{"formula": "PrBO3", "sg": "Pnma", "case": "interstitial O", "xc": "ML-DD-RSH-CAM", "remark": "further charges may be stable; 4f levels left out", "transition level above valence band (+1/0) [eV]": 1.67}